ML estimates for known or invented materials (not simulated directly):

| Compound | Symmetry | System | Theory | Result |
|---|---|---|---|---|
| NaHoTe2 | R-3m | - | ML-r2SCAN meta-GGA | electron polaron binding 31 meV |
| Ba2NiWO6 | Fm-3m | (100) surface | ML-r²SCAN+U | filled surface states above valence top 0.180 eV |
| AgTe2F12 | P-1 | - | ML-r²SCAN+rVV10 and HSE06 | ionic permittivity 2.46 |
| KSr2AcSe4 | P2/m | - | ML-r²SCAN+rVV10 and r²SCAN | strongest infrared line's intensity 414 km/mol |